These calculated values have been blurred a little, so none is exact.

If approximate DFT (r2SCAN) is used for the InAs/GaSb(001) interface, the resulting conduction band lineup (InAs measured from GaSb) is about -0.95 eV.
For Cu as an interstitial at the interface of Si0.75Ge0.25 on Si(001) (1.69×10¹⁴ per cm²) (remark: the alloy is an ordered stand-in), approximate hybrid DFT (HSE06) gives the interface segregation energy with respect to a bulk-like site in Si0.75Ge0.25 as -0.10 eV.
For In0.5Al0.5As on InP(001) with F incorporated interstitially at the interface (1.43 × 10¹⁴ atoms per square centimeter), the interface segregation energy with respect to a bulk-like site in InP at the approximate DFT (r2SCAN) level of theory is about -0.61 eV.
Approximate r2SCAN+rVV10 with HSE06 band edges predicts the conduction band lineup (Pr2O2Se measured from SrF2) for a Pr2O2Se (0001) [P-3m1]/SrF2 (111) [Fm-3m] heterostructure (remark: 4f levels left out) to be -0.5 eV.
The approximate hybrid DFT (HSE06) data give the acceptor ionization energy (0/−1) for C on O's site next to La on Hf's site in HfO2 (Pca21) as about 2.97 eV.
In the approximate hybrid DFT (HSE06) description of the Mg-Si pair (Mg_Al–Si_Al) in α-alumina, the metastable (0/−1) CTL below the CBM is about -0.3 eV.
Approximate r2SCAN+rVV10 with HSE06 band edges predicts the valence band lineup (CdBr2 measured from CaFI) for a CaFI/CdBr2 heterobilayer (remark: this method failed a lab check: barrier for holes) to be -0.8 eV.
Applied to Ga in place of Ge or Si at the interface of Si0.5Ge0.5 on Si(110) (1.19×10¹⁴ per cm²) (remark: the alloy is an ordered stand-in), approximate DFT (r2SCAN) gives the interface segregation energy with respect to a bulk-like site in Si0.5Ge0.5 as 0.04 eV.
Going by approximate DFT (r2SCAN), the (+3/+2) CTL above the VBM for the C-La pair (C_O–La_Hf) in baddeleyite-type hafnium oxide should be 2.01 eV.
The table lists the approximate PBE0 (+5/+3) CTL above the VBM for the N-Sn pair (N_O–Sn_In) in bixbyite indium oxide (remark: N_O–Sn_In(+5) has rearranged away from the named sites; the host may rearrange around N_O–Sn_In(+5); N_O–Sn_In(+5) may not be converged; the host may rearrange around N_O–Sn_In(+3)) as 1.0 eV.
System: the Na interstitial at the interface between GaP and the Si(001) substrate (1.69 × 10¹⁴ atoms per square centimeter); functional: approximate hybrid DFT (HSE06); interface segregation energy with respect to a bulk-like site in GaP: -0.2 eV.
The approximate r2SCAN+rVV10 with HSE06 band edges prediction for the conduction band lineup (In2Se3-tet measured from MoSe2) of In2Se3-tet on MoSe2 is about -0.05 eV.
